| Formula | Space group | Theory | Shear modulus G [GPa] |
|---|---|---|---|
| ZnPd$_6$Al | P4/mmm, #123 | ML-DFT-r2SCAN | 43 |
| InV6Se8 | P-6 | ML-DFT-r2SCAN | 38 |